| compound | space group | functional | estimated offset of the absorption onset above the band gap [eV] |
|---|---|---|---|
| KY₂CuSe₄ | Cmcm | ML-r2SCAN+rVV10 shifted to the HSE06 gap | 0.607 |
| Gd₂Y₂MnNiF₁₆ | P-1 | ML-r2SCAN+U shifted to the HSE06 gap | 0.422 |
| Nb₃SeI₆Br | P3m1 | ML-r2SCAN+rVV10 shifted to the HSE06 gap | 0.031 |
| C₁₃H₁₁MnMo₃O₅S | P1 | ML-r2SCAN+rVV10 shifted to the HSE06 gap | 0.038 |
| CuHf2O5 | P21/c | ML-r2SCAN shifted to the HSE06 gap with spin–orbit coupling | 0.041 |
| Y4C3 | I-43d | ML-r2SCAN shifted to the HSE06 gap | 0.039 |
| ordered Ba₀.₅Ca₀.₅As | P-62m | ML-r2SCAN+rVV10 shifted to the HSE06 gap | 1.032 |
| AgGaSe₂ | I-42d | ML-r2SCAN shifted to the HSE06 gap | 0.131 |